Surrogate-model predictions

wurtzite GaN, Zr-Mn pair (Zr_Ga–Mn_Ga)
functional: estimated HSE06
binding energy (positive if they attract) (between neutral defects): 2.21 eV

baddeleyite (ZrO2), N-Ta pair (N_i–Ta_Zr)
functional: ML-HSE06
binding energy (positive if they attract) (between neutral defects): 2.41 eV

β-Ga2O3 (No. 12), Co-Nb pair (Co_i–Nb_Ga)
functional: estimated HSE06
binding energy (positive if they attract) (Nb_Ga(+2) + Co_i(+2) → Nb_Ga–Co_i(+4)): -1.49 eV

rock-salt MgO, Li-H pair (Li_i–H_i)
functional: surrogate HSE06
binding energy (positive if they attract) (H_i(-1) + Li_i(+1) → H_i–Li_i(0)): 0.89 eV

cubic C (No. 227), Ni-H pair (Ni_i–H_i)
functional: ML-estimated HSE06
binding energy (positive if they attract) (H_i(0) + Ni_i(0) → H_i–Ni_i(0)): 1.41 eV

w-AlN, H-Sn pair (H_i–Sn_Al)
functional: estimated HSE06
binding energy (positive if they attract) (Fermi level at mid-gap): 0.21 eV

alpha-quartz SiO2 (P3221), Be on Si's site next to interstitial C
functional: ML-estimated HSE06
binding energy (positive if they attract) (Be_Si(-1) + C_i(+1) → Be_Si–C_i(0)): 4.69 eV

3C-SiC, P-Ag pair (P_Si–Ag_C)
functional: ML-estimated HSE06
binding energy (positive if they attract) (Ag_C(-1) + P_Si(+1) → Ag_C–P_Si(0)): 1.66 eV